At the ML-r2SCAN meta-GGA level, amorphous Nb40Si29Sr23Ti8 oxynitride with 40% N (remark: a learned potential made the glass) shows an estimated E$_{gap}$ (incl. tail states) of 2.3 eV. At the ML-r2SCAN meta-GGA level, Ag$_{2}$TeO$_{4}$ (silver(I) tellurate) [Fd-3m] shows a modulus of elasticity in shear of 12 GPa. According to ML-r2SCAN meta-GGA, a film of AgCu on a-HfO$_{2}$ (remark: a learned potential made the glass; this method failed a lab check) has an effective work function of 4.0 eV. According to ML-r2SCAN+rVV10, the neutral lanthanum vacancy (V$_{\mathrm{La}}$) in La$_{3}$InS$_{6}$ [R-3] (μ_La at the La-rich limit) has a ΔE$_{f}$ of 8.9 eV. According to ML-HSE06 + spin-orbit coupling, the interface of In$_{0.25}$Al$_{0.5625}$Ga$_{0.1875}$As with GaP, (001) orientation, at the in-plane lattice constant of GaSb (remark: this method failed a lab check) has a band offset CBM(GaP) − CBM(In$_{0.25}$Al$_{0.5625}$Ga$_{0.1875}$As) of -0.3 eV. At the ML-r2SCAN+rVV10 with HSE06 band edges level, the sulfur self-interstitial (S$_{\mathrm{i}}$) in ordered CdSe$_{0.5}$S$_{0.5}$ [P3m1] (defect formation energy minimized over growth conditions) (remark: further charges may be stable) shows a midgap formation energy of 1.4 eV. According to ML-r2SCAN+U, SnMoO$_{4}$ [Pnna] has an estimated E$_{g}$ of 1.3 eV. At the ML-r2SCAN meta-GGA level, the (103) surface of NbPSe [Immm] shows a work function of 5.1 eV.